Machine-learning estimates, not calculations

GaSb [F-43m], Si migration by the interstitial mechanism, zinc-blende, charge +2
functional: ML-r²SCAN
migration barrier: 0.93 eV

zircon-type ZrSiO4 [I4_1/amd, tetragonal], S–vacancy pair moving on the O sublattice, q = +2
functional: surrogate r²SCAN
migration barrier: 2.45 eV